Approximate values from a learned model for materials that may not exist.

| Compound | Symmetry | Theory | net magnetization [T] |
|---|---|---|---|
| orthorhombic Mo₃Bi₃Hg₄Al₃Mn₃Ba₆ | Amm2, no. 38 | ML-r²SCAN | 0.00 |
| monoclinic MgNi₂B₂O₆ | P2₁/c, no. 14 | ML-r2SCAN+U | 0.00 |